Predictions of a model fitted to DFT for possibly hypothetical materials (not calculations)

[ML-HSE06] zircon-type neodymium chromate(V) (remark: 4f levels left out): predicted band gap = 1.94 eV
[an ML model of the study of adsorption in HSE06 (starting from r2SCAN's structures)] ScB9N in R-3m, (20-25) surface: adsorption energy of H by HSE06 = -1.30 eV
[ML-r²SCAN] hexagonal VCr₂MoPt₂Rh₂ in P-6m2: plasma frequency = 3.37 eV
[ML-HSE06] NiHfMo3O12 in P213: energy of formation = -2.21 eV/atom